Machine-learning estimates for real and hypothetical materials (not first-principles results)

1. Ga (010)/CaO (001) interface: ML-r2SCAN+rVV10 (remark: this method failed a lab check) interface separation energy 0.66 J m⁻²
2. (10-11) AlCoO2 surface (P63/mmc, hexagonal), from the bulk band edges: ML-r²SCAN E_vac − E_VBM 4.17 eV
3. GaN/a-B0.9Ta0.1O1.6 interface: ML-r2SCAN with hybrid band edges (remark: a learned potential made the glass; this method failed a lab check) conduction band offset (B0.9Ta0.1O1.6 relative to GaN) 3.37 eV
4. Zr6Hf5C2N2 (Imm2, orthorhombic): ML-r²SCAN electron-phonon resistivity at 300 K 53 micro-ohm cm
5. orthorhombic ScSi (001)/cubic YSb (100) interface: ML-r2SCAN+rVV10 (remark: this method failed a lab check) work of separation per unit area 1.19 J m⁻²
6. Os (0001)/TiO2-ended SrTiO3 (001) interface: ML-r2SCAN+rVV10 with HSE06 band edges φBn 0.44 eV
7. amorphous Te75Se13Si12: ML-r2SCAN+rVV10 (remark: a learned potential made the glass) ΔEf 0.02 eV/atom
8. Ce (001)/B-ended ZrB2 (0001) interface: ML-r2SCAN+rVV10 (remark: this method failed a lab check) interface separation energy 5.32 J m⁻²
9. AgBiP2S6 (P21), carriers: holes: ML-HSE06 with spin-orbit coupling where it matters, averaged at 300 K, over all directions HSE06 mean hole effective mass mh* 1.49 m_0
10. amorphous Sc47Al44Ni9 oxide: ML-r2SCAN with HSE06's shift (remark: a learned potential made the glass; this method failed a lab check) predicted Tauc gap energy ET 5.11 eV
11. Si2Sr2Mg15 (R-3m, rhombohedral): ML-r²SCAN shear modulus G 27.3 GPa
12. Mn3K2O7 (P-1, triclinic), Mn vacancy (v_Mn) diffusion, ion charge: 2, path: the easiest: ML-r2SCAN on a learned potential's paths diffusion energy barrier 1.82 eV
13. ZnAg2GeSe4 (I-42m, tetragonal): ML-r2SCAN+rVV10, without spin-orbit coupling, over all directions effective mass of electrons 0.088 m_0
14. amorphous SrO-MgO-SiO2-TiO2 (molar ratio 52:24:15:9): an ML model of a learned potential dens. 3.89 g/cm3
15. Mg2GeSe4 (Pnma), Ga on Mg's site: ML-r2SCAN with HSE06 band edges (remark: further charges may be stable) (0/−) thermodynamic transition level above the valence band edge 1.84 eV
16. Ga0.0625Al0.9375P/GaP0.125As0.875 heterojunction on GaAs(001): ML-HSE06 with spin–orbit coupling (remark: this method failed a lab check) conduction band offset ΔEc (positive if lower in Al0.9375Ga0.0625P) 0.38 eV
17. β-Ga2O3/β-AlGa0.75In0.25O3 heterojunction on β-Al0.75In0.25GaO3(−201): an ML model of a dielectric-dependent hybrid with spin–orbit coupling (remark: this method failed a lab check) conduction band offset ΔEc (positive if lower in β-Ga2O3) 0.65 eV
18. Zr2TeMo3N38 (Fmmm, orthorhombic): ML-r²SCAN effective mass of electrons 2.59 m_0
19. Ca3Y2Si10Ni5 (Cmcm): ML-r²SCAN ħω_p 3.49 eV
20. amorphous TeO2-Nb2O5-SiO2 (molar ratio 70.4:11.7:17.9): ML-r2SCAN with HSE06's shift (remark: a learned potential made the glass; this method failed a lab check) predicted Tauc gap energy ET 3.67 eV
21. CrTi3Se8 (R-3m), (01-18) surface: ML-r2SCAN+D4 specific surface energy 0.34 J m⁻²
22. Be-doped Cu at 650 K: ML-r²SCAN free energy change per solute atom on segregation from the bulk to grain boundaries -0.40 eV
23. Bi3Hf2N4 (P-3m1): ML-rev-vdW-DF2 predicted band-gap energy 0.00 eV
24. C6H8BKN4 (Cmc21): ML-r²SCAN (remark: without LO-TO splitting) highest optical phonon frequency at Γ 3258 1/cm
25. Ga2Ag2Se3Te (C2, monoclinic): ML-HSE06 with spin-orbit coupling predicted band-gap energy 1.25 eV
26. HfAgFrSe3 (P21/m, monoclinic): ML-r2SCAN+rVV10 shear modulus G 17.6 GPa
27. Ge15OsO32 (C2, monoclinic), O vacancy defect, growth conditions most conducive to defect formation: ML-r2SCAN with HSE06 band edges (remark: further charges may be stable) defect formation energy with EF halfway between the VBM and CBM 1.68 eV
28. NiCs2GeSe4 (C2/c, monoclinic): ML-HSE06 predicted band-gap energy 2.31 eV
29. stack with a mixed oxide of yttrium (75%) and tungsten (25%) between amorphous SiO2 and amorphous HfO2: ML-r²SCAN (remark: a learned potential made the glass; this method failed a lab check; the HfO2 is largely crystalline) shift in threshold voltage -0.298 V
30. VSe (P-6m2, hexagonal): ML-r2SCAN+rVV10 (remark: without LO-TO splitting) highest optical phonon frequency at Γ 254 1/cm
31. EuSr2SbO6 (R-3, rhombohedral): ML-r2SCAN and HSE06 electronic contribution to the dielectric constant 3.62
32. RuVAs (F-43m, cubic), Ge at the As position, growth conditions most conducive to defect formation: ML-r2SCAN with HSE06 band edges (remark: further charges may be stable) defect formation energy with EF halfway between the VBM and CBM 0.57 eV